A fitted model's guesses for known or invented materials:

BaO-terminated BaSnO3(001) with a Co(0001) overlayer by ML-r²SCAN+rVV10 with HSE06 band edges → barrier height Φ_Bn -0.41 eV
SrSnO3(001) with a Pd(001) overlayer by ML-r²SCAN+rVV10 with HSE06 band edges → barrier height Φ_Bn 0.80 eV
corundum-structured Ga2O3(01−12) with a Rh(001) overlayer by ML-r²SCAN+rVV10 with HSE06 band edges → barrier height Φ_Bn 1.62 eV
SrHfO3(001) with a Sb(0001) overlayer by ML-r²SCAN+rVV10 with HSE06 band edges → barrier height Φ_Bn 2.58 eV
BaF2(110) with a Cu(111) overlayer by ML-r²SCAN+rVV10 with HSE06 band edges → barrier height Φ_Bn 4.08 eV
Li2O(111) with a Cu(111) overlayer by ML-r²SCAN+rVV10 with HSE06 band edges → barrier height Φ_Bn 5.14 eV
LaInO3(001) with a Bi(0001) overlayer by ML-r²SCAN+rVV10 with HSE06 band edges → barrier height Φ_Bn 1.84 eV
β-silicon nitride-structured Si3N4(0001) with a Ta(110) overlayer by ML-r²SCAN+rVV10 with HSE06 band edges → barrier height Φ_Bn 3.46 eV